Q: What does ML-DFT-r2SCAN give for monoclinic Eu3YP4O16 (Cm)?
A: The E_f is -3.04 eV per atom.

Q: What does ML-r²SCAN+U give for orthorhombic MnYbO3?
A: The E_f is -2.84 eV per atom.